Estimated by a model fitted to DFT

We ran estimated r²SCAN+rVV10 on cubic Rh (111) grown on orthorhombic CaH2 (011) (remark: this method failed a lab check: work of separation) and found that its work of interfacial separation is 2.4 J m⁻².
When Cmcm CaTi2O4(010) on Pm-3m HoRh(110) is calculated with estimated r²SCAN+rVV10, the work of interfacial separation is 2.51 J m⁻².
When Y(0001) on PbF2(111) (fluorite structure) is calculated with estimated r²SCAN+rVV10 (remark: this method failed a lab check: a work of adhesion's change between two substrates), the work of separation (WoS) is 2.69 J m⁻².
When monoclinic Cu6Sn5 (001) grown on tetragonal W2B (101) is calculated with estimated r²SCAN+rVV10, the work of interfacial separation is 3.44 J m⁻².
We ran estimated r²SCAN+rVV10 on P-3m1 TiTe2(0001) on R-3 Pd20Te7(11-20) and found that its work of interfacial separation is 0.93 J m⁻².
We ran estimated r²SCAN+rVV10 on hexagonal Ru (10-10) grown on tetragonal AgGaS2 (110) (remark: this method failed a lab check: work of separation) and found that its work of interfacial separation is 2.43 J m⁻².
We ran estimated r²SCAN+rVV10 on cubic TiRe (100) grown on rhombohedral BaNiF6 (11-20) (remark: this method failed a lab check: work of separation) and found that its work of interfacial separation is 5.02 J m⁻².
When hexagonal MoP (10-11) grown on orthorhombic CaB2O4 (001) is calculated with estimated r²SCAN+rVV10 (remark: this method failed a lab check: work of separation), the work of interfacial separation is 0.74 J m⁻².
When cubic Sr3SnO (100) grown on cubic RuAl (100) is calculated with estimated r²SCAN+rVV10, the work of interfacial separation is 2.86 J m⁻².
We ran estimated r²SCAN+rVV10 on Be(0001) on CoSi2(110) (fluorite structure) (remark: this method has passed no lab check, and failed one on pairs that react) and found that its work of separation (WoS) is 3 J m⁻².
When R-3m RbNdS2(0001) on Pnna GeAsSe(001) is calculated with estimated r²SCAN+rVV10, the work of interfacial separation is 0.27 J m⁻².
We ran estimated r²SCAN+rVV10 on monoclinic Y2Si2O7 (110) grown on cubic Cu3TaSe4 (110) and found that its work of interfacial separation is 0.62 J m⁻².